Surrogate-model predictions

Calculations on the Li–F complex (Li_Hf–F_i) in monoclinic HfO2 with ML-estimated hybrid DFT (HSE06) yield a pairing energy (neutral pair from neutral constituents, positive means attraction) of 0.63 eV.

With surrogate hybrid DFT (HSE06), we obtain for the C–vacancy complex (C_O–V_Al) in theta-Al2O3 a pairing energy (C_O^{••••} + V_Al^{•} -> (C_O-V_Al)^{•••••}, positive means attraction) of 6.84 eV.